Values estimated by a neural network for known or invented materials (not simulated directly):

compound	symmetry	case	method	result
orthorhombic Sn₅NiCo₆	Cmmm	-	ML-r²SCAN	mass density 9.4 g/cm³
P63/mmc AlTi4N3(0001) on Fddd TiGe2(111)	-	-	ML-r2SCAN+rVV10	shortest distance across the interface 2.48 Å
monoclinic LaTa₃MnN₄	Cm	-	ML-r²SCAN	Debye temperature (Θ_D) 460 K
monoclinic Li₂Mn(CO₃)(IrO₄)	P2₁/m	-	ML-r2SCAN+U shifted to the HSE06 gap	Abbe no. 7.3
NbNiRuCu	Pmmm	-	ML-r²SCAN	Poisson's ratio σ 0.312
orthorhombic Li₃Ba₂YbBi₃	Amm2	-	ML-r2SCAN+rVV10	interband contribution to ε_2 at 3 eV 12.4
CaHf2Ti3	P2/m	-	ML-r²SCAN	transverse speed of sound 2.34 km/s
orthorhombic MgCaGeO₄	Cmcm	at 300 K	ML-r²SCAN	median velocity of the phonons responsible for heat conduction 3.85 km/s
hexagonal SrCu₃Ge₂	P6/mmm	-	ML-r²SCAN	energy width ΔE of the hyperbolic window 0.000 eV
triclinic C₁₈H₁₄F₂O₄	P1̄	-	ML-r2SCAN+rVV10 shifted to the HSE06 gap	ideal solar cell efficiency η (thickness L = 0.5 μm, direct absorption) 0.3 %
tetragonal Pt₈Ga	I4/mmm	-	ML-r²SCAN	B/G ratio 3.93
C12H11IF4O	P-1	-	ML-r2SCAN + spin-orbit coupling	coefficient α of the linear-in-k spin splitting in the conduction band 0.0000 eV Å
C2/m TaAs2(20-1) on P63/mmc SrAgP(10-10)	-	-	ML-r2SCAN+rVV10	shortest distance across the interface 2.40 Å
SrPt2Cd4	P42/mnm	-	ML-r²SCAN	resistivity × MFP along the best axis 12.0 ×10⁻¹⁶ Ω m²
SrZn2As2	P-3m1	-	ML-r²SCAN	effective hole mass along the crystallographic c axis 0.76 m₀
trigonal Cd₄AlPTe₄	P3	-	ML-r2SCAN+rVV10 shifted to the HSE06 gap	589 nm absorption coefficient due to k-conserving transitions 2.6 per μm